Estimated by a model fitted to DFT

Within ML-predicted r²SCAN+rVV10, a tetragonal Mo5Si3(100)/rhombohedral IrF3(10-11) junction (remark: this method failed a lab check: work of separation) is found to have a work of separation of 3.55 J/m2. Within ML-predicted r²SCAN+rVV10, the Ca(111)–CaWO4(112) (scheelite type) interface (remark: this method failed a lab check: a work of adhesion's change between two substrates) is found to have a work of separation of 1.21 J/m2. Within ML-predicted r²SCAN+rVV10, the NiAl(110)–GeO2(0001) (quartz structure) interface (remark: this method failed a lab check: a work of adhesion's change between two substrates) is found to have a work of separation of 0.46 J/m2. Within ML-predicted r²SCAN+rVV10, Fm-3m CaS(100) on P63/mmc K3P(0001) is found to have a work of separation of 0.3 J/m2. Within ML-predicted r²SCAN+rVV10, Rh(001) on NbC(001) (rock salt structure) (remark: this method has passed no lab check, and failed one on pairs that react) is found to have a work of separation of 3.87 J/m2. an orthorhombic Au2O3(100)/orthorhombic Rb2S3(110) junction was studied in ML-predicted r²SCAN+rVV10, where its work of separation equals 1.15 J/m2. Within ML-predicted r²SCAN+rVV10, the Tl(0001)–B-terminated VB2(0001) (aluminium diboride type) interface (remark: this method has passed no lab check, and failed one on pairs that react) is found to have a work of separation of 1.58 J/m2. Within ML-predicted r²SCAN+rVV10, a hexagonal Nb2GaC(0001)/orthorhombic ZrGe(010) junction is found to have a work of separation of 3.83 J/m2. Within ML-predicted r²SCAN+rVV10, Pnma Ru2Si(001) on I-42d CuGaS2(101) (remark: this method failed a lab check: work of separation) is found to have a work of separation of 1.85 J/m2. Within ML-predicted r²SCAN+rVV10, C2/c ZrMo2O8(001) on F-43m YNiSb(110) is found to have a work of separation of 1.61 J/m2. Within ML-predicted r²SCAN+rVV10, Cu3Au(111) on SnO(001) (litharge structure) (remark: this method failed a lab check: a work of adhesion's change between two substrates) is found to have a work of separation of 1.21 J/m2. a cubic VRh3(100)/tetragonal InGaSb2(100) [zincblende (110)] junction was studied in ML-predicted r²SCAN+rVV10 (remark: this method failed a lab check: work of separation), where its work of separation equals 2.81 J/m2. Within ML-predicted r²SCAN+rVV10, a cubic Ni3Si(100)/cubic TiRe(110) junction is found to have a work of separation of 5.9 J/m2. Within ML-predicted r²SCAN+rVV10, R-3c IrF3(0001) on P4/mmm Ca3BN3(110) is found to have a work of separation of 3.01 J/m2. a cubic DyH2(111)/trigonal MgI2(0001) junction was studied in ML-predicted r²SCAN+rVV10 (remark: this method failed a lab check: work of separation), where its work of separation equals 0.17 J/m2. a tetragonal Nb5Te4(110)/orthorhombic LaAsTe(001) junction was studied in ML-predicted r²SCAN+rVV10 (remark: this method failed a lab check: work of separation), where its work of separation equals 0.63 J/m2.